In<sub>0.1875</sub>Al<sub>0.375</sub>Ga<sub>0.4375</sub>P/AlGaAs (Al fraction 0.0625) heterojunction grown on Si<sub>0.25</sub>Ge<sub>0.75</sub>(001); ML-HSE06+SOC (remark: this method failed a lab check); conduction band lineup (Al<sub>0.0625</sub>Ga<sub>0.9375</sub>As measured from In<sub>0.1875</sub>Al<sub>0.375</sub>Ga<sub>0.4375</sub>P) 0.01 eV
Al0.875Ga0.125P/In0.25Ga0.75P on GaAs(001); ML-HSE06+SOC (remark: this method failed a lab check); conduction band lineup (In<sub>0.25</sub>Ga<sub>0.75</sub>P measured from Al<sub>0.875</sub>Ga<sub>0.125</sub>P) 0.49 eV
GaAsSb (Sb fraction 0.625)/In<sub>0.125</sub>Al<sub>0.75</sub>Ga<sub>0.125</sub>As<sub>0.5625</sub>Sb<sub>0.4375</sub> heterojunction grown on InP(001); ML-HSE06+SOC (remark: this method failed a lab check); conduction band lineup (In<sub>0.125</sub>Al<sub>0.75</sub>Ga<sub>0.125</sub>As<sub>0.5625</sub>Sb<sub>0.4375</sub> measured from GaAs<sub>0.375</sub>Sb<sub>0.625</sub>) 0.41 eV
InGaP (In fraction 0.1875)/GaAs heterojunction grown on GaAs(001); ML-HSE06+SOC (remark: this method failed a lab check); conduction band lineup (GaAs measured from In<sub>0.1875</sub>Ga<sub>0.8125</sub>P) -0.20 eV